formula; space group; system; method; remark; result
Au (001) on a C-terminated Ti₃AlC (001) substrate; -; -; ML-r2SCAN+rVV10; this method failed a lab check; work of separation W_sep 3.0 J/m²
amorphous SiO₂/HfO₂ stack with an oxide layer whose cations are 50% indium and 50% strontium; -; -; ML-r2SCAN; "a learned potential made the glass; this method failed a lab check; the HfO2 is largely crystalline"; threshold voltage shift -0.78 V
monoclinic CoAl₂Si; C2/m; (2 0 -1) surface plane; ML-r2SCAN; -; E_surf 1.4 J/m²
In (101) (I4/mmm)/YGe (001) (Cmcm) interface; -; -; ML-r2SCAN+rVV10; this method failed a lab check; work of separation W_sep 1.4 J/m²
monoclinic Mg₂Cd₂TeO₃; C2; -; ML-HSEsol; -; ε_s 9
In₂₂.₈Ga₁₁.₂Zn₇.₅O₅₈.₅ glass; -; -; ML-r2SCAN; a learned potential made the glass; DC dielectric constant 15
manganese in copper at 500 K; -; -; ML-r2SCAN; -; grain-boundary segregation free energy ΔG_seg -0.2 eV
monoclinic Ta₂AgPb₂I₂O₁₃; P2₁/m; -; ML-r2SCAN+rVV10; -; electron effective mass m* 3 m₀
orthorhombic NbW; Cmmm; (0 0 1) surface plane; an ML model of the study of adsorption in HSE06 (starting from r2SCAN's structures); -; O adsorption energy (HSE06) -2.1 eV
LiYS2; R-3m; Y and S on each other's sites, charge: 0; ML-r2SCAN+rVV10; -; energy required to interchange two atoms on nearby lattice sites 9.1 eV
Ni₂Ga₃/diamond (110) interface; -; -; ML-r2SCAN; -; interfacial energy σ 4.3 J/m²
hexagonal Ti₆CSe₂; P-62m; migration of the carbon vacancy, path: the easiest; ML-r2SCAN on a learned potential's paths; -; migration energy barrier 2.8 eV